Surrogate-model predictions

At the ML-r2SCAN+rVV10 level, AgMg(110) in contact with Co-terminated cobalt monosilicide (111) (remark: this method has passed no lab check, and failed one on pairs that react) shows a work of separation W_sep of 2.3 J m⁻². According to ML-r2SCAN+rVV10, tetragonal AlInP2(100) [zincblende (110)] on a rhombohedral boron subphosphide (01-12) substrate has a work of separation W_sep of 1.8 J m⁻². At the ML-r2SCAN+rVV10 level, hexagonal titanium monoselenide (10-10) on a cubic RuGe(100) substrate (remark: this method failed a lab check: work of separation) shows a work of separation W_sep of 1.9 J m⁻². At the ML-r2SCAN+rVV10 level, P-3m1 SiTe2(0001) on Fm-3m Al(111) shows a work of separation W_sep of 0.8 J m⁻².